Machine-learning estimates, not calculations

ML-estimated r²SCAN+rVV10 run on Pd(001) on Ti-ended Ti2AlC(0001) (211 MAX structure) (remark: this method has passed no lab check, and failed one on pairs that react) finished: work of separation = 5.84 J/m²
ML-estimated r²SCAN+rVV10 run on cubic K (111) on a tetragonal CuAl2 (211) substrate finished: work of separation = 1.01 J/m²
ML-estimated r²SCAN+rVV10 run on Pm-3m Ti3AlN(100) on Pmna PdP2O6(010) (remark: this method failed a lab check: work of separation) finished: work of separation = 1.64 J/m²
ML-estimated r²SCAN+rVV10 run on Bi (0001) in contact with MoN (0001) (δ-MoN structure) (remark: this method has passed no lab check, and failed one on pairs that react) finished: work of separation = 0.78 J/m²
ML-estimated r²SCAN+rVV10 run on tetragonal CoSn2 (100) on an orthorhombic PdGe (111) substrate finished: work of separation = 2.04 J/m²
ML-estimated r²SCAN+rVV10 run on orthorhombic KO (111) on an orthorhombic BaCl2 (001) substrate finished: work of separation = 0.62 J/m²
ML-estimated r²SCAN+rVV10 run on Cmcm ScSi(010) on Cmce CoGe2(111) finished: work of separation = 2.19 J/m²
ML-estimated r²SCAN+rVV10 run on tetragonal TiGa3 (001) on a TiSi2 (111) (Fddd) substrate finished: work of separation = 2.52 J/m²
ML-estimated r²SCAN+rVV10 run on hexagonal Zn (10-10) on a cubic PrHg (100) substrate finished: work of separation = 2.13 J/m²
ML-estimated r²SCAN+rVV10 run on W (111) (Im-3m) on a cubic GaP (100) substrate (remark: this method failed a lab check: work of separation) finished: work of separation = 3.65 J/m²
ML-estimated r²SCAN+rVV10 run on rhombohedral Pt2Te3 (0001) on a hexagonal LaBr3 (10-10) substrate (remark: this method failed a lab check: work of separation) finished: work of separation = 0.23 J/m²
ML-estimated r²SCAN+rVV10 run on cubic VIr3 (110) on a monoclinic AlNbO4 (20-1) substrate (remark: this method failed a lab check: work of separation) finished: work of separation = 1.06 J/m²